Estimates, from a fitted model

compound | ML-estimated Debye temperature θ_D [K]
Mn6W6N, 374
CaCu2P2, 357
InC0.1N0.9, 378
Ti0.92Mg0.08, 408
Mn1.935Fe0.215B2Ir5, 303
Co0.16Cr1.84FeGe, 476
Sc2Ir, 236
CrSI, 219
LuNi0.646Co0.034Si3.13, 468
Al3S4, 488
LuPb1.9Na0.1, 147
CaAl10Ti2, 540
In2N11Li3, 386
Ge2Cu, 321
Rb2In6GeTe9S3, 148
Ba3Ge4Pt4, 201
LuSrMgO4, 442
ErZnAgP2, 301
CrN2, 1003
Ru2Ti3, 436
LiSn4 (I4/mmm), 176
LaFe4Sn12, 272
Zr2Nb3As3 (P-6m2), 397
LaPd1.04Si0.96, 241
RhNi0.84As0.7Bi1.34, 218
RuSb3, 269
Ta2V3.2Si0.8, 394
Yb2Ti2Ge8PdRh2, 296
Mn2GeC, 457
ordered Ga0.8Al0.2Cl2, 156
LaPt0.99Fe0.01Al3, 332
TaRhO5, 379